Machine-learning estimates, not calculations

- MAX-phase Zr2InN(0001)/hexagonal Ti2InN(0001) interface: ML-r2SCAN+rVV10 work of separation 4.02 J/m²
- Im-3m Fe(110) on Pnnm CaCl2(100): ML-r2SCAN+rVV10 (remark: this method failed a lab check: work of separation) work of separation 0.76 J/m²
- cubic HfW2(111)/cubic PdCu3(110) interface: ML-r2SCAN+rVV10 work of separation 4.55 J/m²
- bcc Na(100)/cubic FeNi3(111) interface: ML-r2SCAN+rVV10 work of separation 1.45 J/m²
- orthorhombic Ag2BaSnSe4(001)/tetragonal BiOF(001) interface: ML-r2SCAN+rVV10 work of separation 0.42 J/m²
- Ta(110) on Si-ended W5Si3(110) (W5Si3 structure): ML-r2SCAN+rVV10 (remark: this method has passed no lab check, and failed one on pairs that react) work of separation 4.45 J/m²
- P213 CoSi(111) on P42/mnm TiO2(101): ML-r2SCAN+rVV10 (remark: this method failed a lab check: work of separation) work of separation 1.61 J/m²
- orthorhombic LaGaO3(100)/cubic KCl(110) interface: ML-r2SCAN+rVV10 work of separation 0.52 J/m²
- olivine-type BeAl2O4(010)/cubic BaF2(110) interface: ML-r2SCAN+rVV10 work of separation 1.18 J/m²
- Pm-3n Mo3Si(110) on Pm-3m Ni3Ge(110): ML-r2SCAN+rVV10 work of separation 5.09 J/m²
- L12 CuAu3(111)/trigonal BaZnO2(0001) interface: ML-r2SCAN+rVV10 (remark: this method failed a lab check: work of separation) work of separation 0.93 J/m²
- tetragonal TaP(103)/α-Ga(001) interface: ML-r2SCAN+rVV10 work of separation 1.52 J/m²
- cubic GeTe(110)/tetragonal PrOCl(001) interface: ML-r2SCAN+rVV10 work of separation 0.28 J/m²
- bcc W(100)/Ruddlesden-Popper Ba2ZrS4(001) interface: ML-r2SCAN+rVV10 (remark: this method failed a lab check: work of separation) work of separation 1.74 J/m²
- rock-salt PaAs(100)/cubic CoGa(111) interface: ML-r2SCAN+rVV10 work of separation 3.5 J/m²
- orthorhombic PtGe2(101)/monoclinic HfSe3(001) interface: ML-r2SCAN+rVV10 (remark: this method failed a lab check: work of separation) work of separation 0.62 J/m²
- rhombohedral PdCoO2(01-12)/cubic YH2(111) interface: ML-r2SCAN+rVV10 work of separation 2.75 J/m²
- hexagonal Re(10-11)/cubic YPd3(111) interface: ML-r2SCAN+rVV10 work of separation 4.09 J/m²
- rhombohedral MoB2(10-14)/hexagonal Si3N4(10-10) interface: ML-r2SCAN+rVV10 (remark: this method failed a lab check: work of separation) work of separation 3.11 J/m²
- anti-ThCr2Si2-type La2BiO2(101)/fluorite CaF2(110) interface: ML-r2SCAN+rVV10 (remark: this method failed a lab check: work of separation) work of separation 0.97 J/m²
- rhombohedral Ni3Se2(10-11)/fcc Th(111) interface: ML-r2SCAN+rVV10 work of separation 2.71 J/m²
- TiAl(101) on LaInO3(100): ML-r2SCAN+rVV10 (remark: this method failed a lab check: a work of adhesion's change between two substrates) work of separation 2.73 J/m²
- cubic YbHg(110)/hexagonal MgB2(0001) interface: ML-r2SCAN+rVV10 work of separation 3.13 J/m²
- cubic Co2MnSi(111)/orthorhombic Fe3C(010) interface: ML-r2SCAN+rVV10 work of separation 4.78 J/m²